Estimated by a model fitted to DFT

[ML-HSE06] zinc-blende GaSb, V_Sb-Ni_i pair (remark: shallow levels aren't counted): +1/-1 thermodynamic level (from VBM) = 0.33 eV
[ML-predicted HSE06] α-quartz SiO2, Br on the O sublattice directly beside substitutional S on the O site: charge-neutral pair binding energy = 0.46 eV
[surrogate HSE06] bulk 2H-MoS2, nearest-neighbour configuration of an interstitial K atom and a single Mg atom replacing Mo: binding energy for E_F pinned at mid-gap = 1.07 eV
[surrogate HSE06] ZnS (F-43m), N migration by the vacancy mechanism, zinc-blende, on S's site, paired with a vacancy of S, charge +3: activation energy for migration = 1.81 eV
[ML-estimated r2SCAN] wurtzite BeO, +1 state of F_O–V_O pair: migration barrier = 5.37 eV
[ML-predicted HSE06] silicon, single In atom replacing Si adjacent to one Sc atom in place of a host Si atom (remark: shallow levels aren't counted): thermodynamic +1/0 level above the valence band = 0.17 eV
[ML-predicted HSE06] zinc-blende GaAs, 1NN complex of Cu substituting for Ga with one Na atom in an interstitial position: binding energy for E_F pinned at the conduction band's bottom = 0.85 eV
[estimated HSE06] tetragonal SrTiO3, N-on-O substitution and a vacancy on the Ti sublattice side by side: fixed-charge binding energy for N_O(+2) + v_Ti(-4) → N_O–v_Ti(-2) = 1.17 eV
[ML-HSE06] monoclinic HfO2, Li on Hf's site next to Si on Hf's site (remark: shallow levels aren't counted): charge transition level (+1/0) below the conduction band minimum = 4.94 eV
[ML-predicted HSE06] α-Al2O3, lithium on the aluminum site next to a missing oxygen atom: complex binding energy, Li_Al(0) + v_O(+2) → Li_Al–v_O(+2) = 1.29 eV
[estimated HSE06] hexagonal BN, substitutional Cl on the N site and Si on the B sublattice side by side: binding energy (attraction positive) for Cl_N(+2) + Si_B(+1) → Cl_N–Si_B(+3) = -1.67 eV
[ML-HSE06] monoclinic ZrO2, K on Zr's site next to P on Zr's site: charge-conserving binding energy for K_Zr(-3) + P_Zr(+1) → K_Zr–P_Zr(-2) = 1.67 eV
[ML-estimated HSE06] anatase TiO2, S on the O site paired with substitutional Sn on the Ti sublattice (remark: shallow levels aren't counted): distance of the +4/+2 level below the conduction band = 1.64 eV
[surrogate HSE06] wurtzite AlN (P63mc), Ga atom occupying a N site next to Y replacing an Al atom (remark: shallow levels aren't counted): transition level above valence band (+4/+3) = 0.87 eV
[surrogate HSE06] wurtzite GaN (P63mc), Mn on Ga's site next to interstitial Cu: binding energy (attraction positive) for Mn_Ga(0) + Cu_i(+1) → Mn_Ga–Cu_i(+1) = 0.84 eV
[ML-estimated r2SCAN] HfSiO4 (I41/amd), +2 state of the Fe interstitial, zircon-type: migration enthalpy = 0.55 eV